CsTh2(AsO4)3 (C2/c) was studied in ML-r2SCAN+SOC, where its spin-splitting strength α in the conduction band equals 0.0000 eV Å.
Ho2SiTe4Se (Pbcm) (at 300 K) was studied in ML-r2SCAN meta-GGA, where its thermal diffusivity α (lattice only) equals 0.67 mm²/s.
W2CoMg5 (Amm2) was studied in ML-r2SCAN meta-GGA, where its resistivity–mean free path product (ρλ) equals 27.5 ×10⁻¹⁶ Ω m².
Within ML-r2SCAN meta-GGA, Zn5AgIn6 (Immm) is found to have an imaginary part of the interband dielectric function at 1.25 eV of 34.0.
InGa3P4 (P-43m) (at 300 K) was studied in ML-r2SCAN+rVV10, where its 100 × κC/(κP + κC) equals 0.4.
PdSb2(100) on CaF2(111) was studied in ML-r2SCAN+rVV10 with HSE06 band edges (remark: this method failed a lab check), where its p-type SBH equals 5.16 eV.
C9H12O4 (P1) was studied in ML-HSE06 hybrid DFT, where its estimated energy gap including spin-orbit interaction equals 5.22 eV.
CsLiBeCl4 (C2) was studied in ML-HSE06 hybrid DFT, where its estimated direct band gap equals 7.03 eV.